According to ML-DFT-r2SCAN, a-Mo₅₅Ta₄₅ (remark: a learned potential made the glass; the modulus is about 15% above a fully relaxed glass's) has an E of 154 GPa. At the ML-DFT-r2SCAN level, Co1 Hf1 Re1 W1 Y5 (P4/mmm) shows a free-carrier plasma frequency of 3.19 eV. According to ML-r2SCAN+U, Ca1 Cd1 F6 Sr1 (P312) has an effective hole mass of 10.3 m_e. At the ML-DFT-r2SCAN level, Pt2ScAl2 (P-3m1) shows an E_form of -1.18 eV atom⁻¹.